Estimates for ideal, clean interfaces

We ran ML-r²SCAN+rVV10 on a bcc W(110)/ScPO4(110) junction (remark: this method failed a lab check: work of separation) and found that its W_sep is 1.3 J m-2. We ran ML-r²SCAN+rVV10 on a PdAs2(110)/Si(100) junction (remark: this method failed a lab check: work of separation) and found that its W_sep is 1.9 J m-2. We ran ML-r²SCAN+rVV10 on a Be(0001)/YI3(0001) junction (remark: this method failed a lab check: work of separation) and found that its W_sep is 0.24 J m-2. When a Cs(110)/SiC(110) (F-43m) junction is calculated with ML-r²SCAN+rVV10 (remark: this method failed a lab check: work of separation), the W_sep is 0.97 J m-2.